The following values are all machine-learning estimates of the named functional's results, rather than calculations or measurements. Some random noise has been added.

The bulk-to-interface segregation energy that estimated r2SCAN assigns to the Ge-on-Si substitution at the NbPt₂ (relaxed from COD 1523673)/Si(111) interface (remark: an idealized interface) is -0.02 eV.
The table lists the estimated HSE06 binding energy for neutral pair from neutral constituents (positive = bound) for a Si vacancy defect paired with Ga on the Zr site (VSi–GaZr) in zircon (ZrSiO$_4$) as 0.41 eV.
The estimated r2SCAN+rVV10 data give the separation energy per unit area (after relaxation, impurity kept on the side that minimizes the energy) for Sn(100) on VC(001) with Cr at a dose of 1.0e15 cm^-2 trapped beneath the film (remark: this method has passed no lab check, and failed one on pairs that react) as 3.0 J/m^2.
Estimated HSE06 E_b (energy cost of separating the pair) for neutral pair from neutral constituents for a Re–Ag defect pair (Re_Al–Agᵢ) in alpha-aluminum oxide: 0.8 eV.
The short answer is that the estimated HSE06 pair binding energy for neutral defects (isolated defects minus complex) for Cr on Ge's site next to interstitial Zn in rutile GeO2 (P42/mnm) is about 2.8 eV.
Estimated relaxed separation work for Pt(111) bonded to corundum-type Al₂O₃(11-20) with 1.4e15 atoms/cm² of S in between (remark: not checked against measurements) (estimated r2SCAN): about 0.2 J/m^2.
As for the Au(001)-on-TaN-ended Ta₂N(10-11) interface carrying 0.82 ML of B (remark: not checked against measurements), the work of adhesion (energy per area to part the interface into relaxed surfaces, leaving the impurity where the energy is lower) with estimated r2SCAN comes out at 1.9 J/m^2.
Checked the estimated HSE06 binding energy (positive if they attract) (between neutral defects) for the complex formed by bromine replacing germanium and silver replacing germanium (BrGe–AgGe) in zinc-blende SiGe (F-43m, modeled as an ordered alloy) and got about 1.6 eV.
